Machine-learning estimates, not calculations

compound  space group  system  functional  remark  result
HfO2  Pca21  complex of silicon substituting for oxygen and a V_O vacancy  ML-HSE06  -  binding energy (positive if they attract) (Si_O(+4) + v_O(+2) → Si_O–v_O(+6)) -0.23 eV
α-quartz SiO2  -  nearest-neighbor pair of a Ga_O substitution and Al on the Si site  surrogate HSE06  shallow levels aren't counted  transition level below conduction band (+2/+1) 5.53 eV
h-BN  P63/mmc  complex of B in place of one N atom and a Ba atom occupying a B site  ML-HSE06  -  binding energy (positive if they attract) (Fermi level at the conduction band's bottom) -0.66 eV
alpha-quartz GeO2  P3121  interstitial Cu beside substitutional Cu on the Ge sublattice  ML-predicted HSE06  shallow levels aren't counted  transition level for -1/-2 relative to the VBM 3.63 eV
4H-SiC  -  Pd on Si's site next to Se on C's site  ML-predicted HSE06  shallow levels aren't counted  energy of the 0/-1 transition above the valence band top 3.07 eV
wurtzite AlN  -  C interstitial paired with an extra, interstitial C atom  surrogate HSE06  -  binding energy (positive if they attract) (C_i(-2) + C_i(-2) → C_i–C_i(-4)) -0.11 eV
wurtzite ZnO  -  nearest-neighbour configuration of the Br-on-O substitution and one Cu atom in place of a host Zn atom  ML-predicted HSE06  shallow levels aren't counted  transition level above valence band (+1/0) 2.15 eV
silicon  -  interstitial Fe atom adjacent to the Si vacancy  ML-predicted HSE06  -  binding energy (attraction positive) for v_Si(-1) + Fe_i(+1) → v_Si–Fe_i(0) 2.1 eV
2H-MoS2  P63/mmc  interstitial Be next to interstitial C  ML-predicted HSE06  -  reaction energy gain for Be_i(+1) + C_i(0) → Be_i–C_i(+1) 1.77 eV
rock-salt MgO  -  complex of a B atom occupying a Mg site and an extra, interstitial K atom  surrogate HSE06  -  energy gain upon B_Mg(-1) + K_i(+1) → B_Mg–K_i(0) 1.45 eV
germanium  -  In on Ge's site next to Zn on Ge's site  surrogate HSE06  shallow levels aren't counted  -2/-3 ionization level above the VBM 0.61 eV
ZrO2  P42/nmc  In migration by the interstitial mechanism, tetragonal, charge +1  ML-HSE06  -  diffusion barrier 1.36 eV
Hf0.5Zr0.5O2 in hafnia's polar orthorhombic form, with Hf and Zr in alternate (001) planes  -  nearest-neighbour pair of the Mn-on-Zr substitution and an interstitial Be atom  surrogate HSE06  -  binding energy for all-neutral constituents 5.53 eV
YOF  R-3m  As atom at an interstitial site [+5], rhombohedral  estimated HSE06  -  migration barrier 2.55 eV
rhombohedral LaAlO3  R-3c  Ni on the Al site paired with Ta on the Al site  ML-predicted HSE06  -  complex binding energy for total charge +1 0.43 eV
crystalline InGaZnO4, with Ga and Zn ordered in rows  -  Mn atom at an interstitial site carrying total charge +4  surrogate r2SCAN  -  migration energy 1.49 eV
zinc-blende ZnSe  -  1NN complex of one Fe atom in place of a host Zn atom with an extra H atom between lattice sites  estimated HSE06  shallow levels aren't counted  transition level for +1/-1 relative to the VBM 1.74 eV
zinc-blende GaP  -  complex of an Al atom occupying a Ga site and S on the P site  ML-estimated HSE06  -  binding energy (positive if they attract) (between neutral defects) 0.07 eV
wurtzite GaN  -  nearest-neighbour configuration of one Ni atom in place of a host Ga atom and the C-on-N substitution  ML-predicted HSE06  -  binding energy (positive if they attract) (C_N(-1) + Ni_Ga(0) → C_N–Ni_Ga(-1)) 0.53 eV
Si3N4  P63/m  C_N with a neighbouring V_N carrying total charge 0, β-phase  ML-HSE06  -  migration barrier 5.06 eV
alpha-SnO  P4/nmm  C on the Sn sublattice directly beside one S atom in place of a host O atom  ML-predicted HSE06  shallow levels aren't counted  +2/0 level relative to the VBM 0.24 eV
ceria (CeO2)  Fm-3m  Si substituting for Ce adjacent to the Si-on-Ce substitution  surrogate HSE06  -  neutral complex dissociation energy 0.4 eV
zinc-blende cadmium(II) telluride  F-43m, cubic  diffusion of interstitial vanadium, q=+3  ML-HSE06  -  migration barrier 1.03 eV
cubic Y2O3  Ia-3  C atom occupying an O site next to Zn substituting for Y  ML-HSE06  -  neutral complex dissociation energy 3.94 eV